Estimates from a network trained on simulations for possibly hypothetical materials (not calculations)

crystal; space group; method; remark; result
Pt₁₂In₃As; P4/mmm; ML-DFT-r2SCAN; -; density 18.1 g/cm³
a-Zr₅₉Co₄₁; -; ML-DFT-r2SCAN; a learned potential made the glass; mean coordination 12.3
ZrS₂Ir; P4/mmm; ML-DFT-r2SCAN; -; reflectance (633 nm) 41.5 %
Y₂Ni₂Sn; Cmmm; ML-DFT-r2SCAN; -; interband ε2 (5 eV) 6.72
Ti9Ni7Ag6Ge10; R-3m; ML-DFT-r2SCAN; -; lowest plasmon 16.2 eV
Ba₁₀Sr₁₅Al₃Zn₂In₁₅; P6̄2m; ML-DFT-r2SCAN; -; elastic constant (C44) 14.1 GPa
Y₃CrSi₆Rh₇; P4/nmm; ML-DFT-r2SCAN; -; interband ε2 (5 eV) 7.64
P63mc PbI2(0001) [4H polytype] on P3112 V6C5(0001); -; ML-r²SCAN+rVV10; -; shortest distance across 3.04 Å